Formula; Space group; Method; Predicted Eg [eV]
AuZn2InSb8; P21; ML-HSE06; 0.6